At the ML-r2SCAN+rVV10 level, the HfN(100)/InGaAs$_2$(100) [zincblende (110)] interface, fit 4 (remark: this method failed a lab check) shows a work of separation of 1.52 J/m². At the ML-r2SCAN+rVV10 level, the Ba$_3$Nb$_2$O$_8$(0001)/TaON(100) interface (remark: this method failed a lab check) shows a work of separation of 0.49 J/m². At the ML-r2SCAN+rVV10 level, the 4H SiC(10-10)/InS(100) interface (remark: this method failed a lab check) shows a work of separation of 1.57 J/m². At the ML-r2SCAN+rVV10 level, Pm-3m HfRu(100) on I4/mmm Ba2HfS4(001) (remark: this method failed a lab check) shows a work of separation of 1.67 J/m². At the ML-r2SCAN+rVV10 level, Fm-3m TiN(100) on F-43m ZnSe(110) (remark: this method failed a lab check) shows a work of separation of 0.56 J/m². According to ML-r2SCAN+rVV10, Cmc21 WP2(111) on Fm-3m NbC(100) (remark: this method failed a lab check) has a work of separation of 1.96 J/m². According to ML-r2SCAN+rVV10, the cubic CdS(110)/CaHBr(001) interface (remark: this method failed a lab check) has a work of separation of 0.21 J/m². At the ML-r2SCAN+rVV10 level, the PrB$_6$(111)/PtSe$_2$(0001) interface (remark: this method failed a lab check) shows a work of separation of 0.60 J/m². According to ML-r2SCAN+rVV10, the PtCoO$_2$(0001)/Ti$_5$Si$_4$(001) interface (remark: this method failed a lab check) has a work of separation of 6.39 J/m². At the ML-r2SCAN+rVV10 level, the Al(100)/SnS$_2$(0001) interface (remark: this method failed a lab check) shows a work of separation of 2.19 J/m². According to ML-r2SCAN+rVV10, Cu2ZnGeS4(103) on SrMg2As2(0001) (remark: this method failed a lab check) has a work of separation of 0.88 J/m². At the ML-r2SCAN+rVV10 level, the MgMoN$_2$(0001)/BaMg$_2$Sb$_2$(0001) interface (remark: this method failed a lab check) shows a work of separation of 1.92 J/m². According to ML-r2SCAN+rVV10, the Bi$_2$SiO$_5$(100)/Nd$_2$S$_3$(100) interface (remark: this method failed a lab check) has a work of separation of 1.30 J/m². At the ML-r2SCAN+rVV10 level, the TaC(100)/NbRh$_3$(110) interface (remark: this method failed a lab check) shows a work of separation of 3.55 J/m². At the ML-r2SCAN+rVV10 level, the hexagonal GaN(10-10)/TaC(100) interface (remark: this method failed a lab check) shows a work of separation of 1.85 J/m². According to ML-r2SCAN+rVV10, the KCl(110)/BaHBr(001) interface (remark: this method failed a lab check) has a work of separation of 0.27 J/m². According to ML-r2SCAN+rVV10, the ZrTe$_3$(001)/BiOF(001) interface (remark: this method failed a lab check) has a work of separation of 0.33 J/m². At the ML-r2SCAN+rVV10 level, the MgAg(100)/SnO$_2$(110) interface, fit 2 (remark: this method failed a lab check) shows a work of separation of 2.30 J/m². According to ML-r2SCAN+rVV10, the AlGaN$_2$(010) [wurtzite (10-10)]/Sb$_2$Te$_3$(0001) interface (remark: this method failed a lab check) has a work of separation of 0.46 J/m². According to ML-r2SCAN+rVV10, the KN$_3$(100)/WSe$_2$(0001) interface (remark: this method failed a lab check) has a work of separation of 0.24 J/m². At the ML-r2SCAN+rVV10 level, the ZrGeTe$_4$(010)/Ba$_2$PCl(0001) interface (remark: this method failed a lab check) shows a work of separation of 0.24 J/m². According to ML-r2SCAN+rVV10, Pnma BiF3(100) on Fm-3m CaF2(110) (remark: this method failed a lab check) has a work of separation of 0.81 J/m². According to ML-r2SCAN+rVV10, the OsAs$_2$(010)/Al$_4$C$_3$(0001) interface (remark: this method failed a lab check) has a work of separation of 0.74 J/m². According to ML-r2SCAN+rVV10, the HoHg(100)/AlP(110) interface (remark: this method failed a lab check) has a work of separation of 2.34 J/m².